Surrogate-model predictions

{"compound": "film of Cu(001) on CaMoO4(112)", "method": "ML-predicted r2SCAN+rVV10", "remark": "this method failed a lab check: a work of adhesion's change between two substrates", "work of interfacial separation per unit area [J m-2]": 0.76}
{"compound": "TaAs2(10-1) (C2/m)/MnO2(101) (P4_2/mnm) interface", "method": "ML-predicted r2SCAN+rVV10", "remark": "this method failed a lab check: work of separation", "interface separation energy [J m-2]": 1.69}
{"compound": "Sr3V2O8(01-12) (R-3m)/NdRhO3(100) (Pnma) interface", "method": "ML-predicted r2SCAN+rVV10", "interface separation energy [J m-2]": 1.62}
{"compound": "NbRu(101) (P4/mmm)/BaSi2O5(100) (Pnma) interface", "method": "ML-predicted r2SCAN+rVV10", "remark": "this method failed a lab check: work of separation", "interface separation energy [J m-2]": 1.18}